CaSnF6 [P312]; ML-r²SCAN; static k value: 4.77
CoCu2O4 [I41/amd]; ML-r²SCAN+U and HSE06; static k value: 11.3
tetragonal GeMoO₄ [I4₁md]; ML-HSE; static k value: 17.9
RbK2Ca2F7 [I4/mmm]; ML-r²SCAN+U and HSE06; static k value: 10.1